Machine-learning estimates for known or invented materials (not simulated directly)

SrSn₀.₂₅Zr₀.₇₅O₃/PbSn₀.₇₅Zr₀.₂₅O₃ heterojunction, pseudomorphic on SrZr₀.₇₅Sn₀.₂₅O₃(001) | an ML model of a dielectric-dependent hybrid+SOC (remark: this method failed a lab check) | conduction band discontinuity ΔEc (positive if higher in PbZr₀.₂₅Sn₀.₇₅O₃): -1.59 eV
AgNbO₃/BaSn₀.₇₅Zr₀.₂₅O₃ heterojunction, pseudomorphic on BiAlO₃(001) | an ML model of a dielectric-dependent hybrid+SOC (remark: this method failed a lab check) | conduction band discontinuity ΔEc (positive if higher in BaZr₀.₂₅Sn₀.₇₅O₃): 1.71 eV
CaZrO₃/Pb₀.₅Ba₀.₅SnO₃ heterojunction, pseudomorphic on Sr₀.₅Pb₀.₅ZrO₃(001) | an ML model of a dielectric-dependent hybrid+SOC (remark: this method failed a lab check) | conduction band discontinuity ΔEc (positive if higher in Ba₀.₅Pb₀.₅SnO₃): -2.70 eV
KNb₀.₂₅Ta₀.₇₅O₃/KNb₀.₅Ta₀.₅O₃ heterojunction, pseudomorphic on SrHfO₃(001) | an ML model of a dielectric-dependent hybrid+SOC (remark: this method failed a lab check) | conduction band discontinuity ΔEc (positive if higher in KTa₀.₅Nb₀.₅O₃): -0.15 eV
AgTaO3/YLuO3 on LaScO3(001) | an ML model of a dielectric-dependent hybrid+SOC (remark: this method failed a lab check) | conduction band discontinuity ΔEc (positive if higher in YLuO₃): 3.00 eV
β-Ga₂O₃/β-Ga₁.₇₅Al₀.₂₅O₃ heterojunction, pseudomorphic on β-Al₁.₂₅In₀.₅Ga₀.₂₅O₃(001) | an ML model of a dielectric-dependent hybrid+SOC (remark: this method failed a lab check) | conduction band discontinuity ΔEc (positive if higher in β-Al₀.₂₅Ga₁.₇₅O₃): 0.18 eV
BaZr0.25Ge0.75O3/K0.5Na0.5Ta0.25Nb0.75O3 on YAlO3(001) | an ML model of a dielectric-dependent hybrid+SOC (remark: this method failed a lab check) | conduction band discontinuity ΔEc (positive if higher in K₀.₅Na₀.₅Ta₀.₂₅Nb₀.₇₅O₃): -1.00 eV
SrSnO₃/LaLuO₃ heterojunction, pseudomorphic on PbTiO₃(001) | an ML model of a dielectric-dependent hybrid+SOC (remark: this method failed a lab check) | conduction band discontinuity ΔEc (positive if higher in LaLuO₃): 3.23 eV